Rough figures, taken from calculations and perturbed at random

zircon-type hafnium orthosilicate, oxygen–silicon divacancy (VO–VSi) / approximate HSE06 (remark: v_O–v_Si(+2) can rearrange into a lower defect; the host may rearrange around v_O–v_Si(+2); v_O–v_Si can rearrange into a lower defect; v_Si(0) can rearrange into a lower defect; v_Si can rearrange into a lower defect) / binding energy of the complex (energy released on pairing) for V_O^{••} + V_Si^{×} -> (V_O-V_Si)^{••} 3.42 eV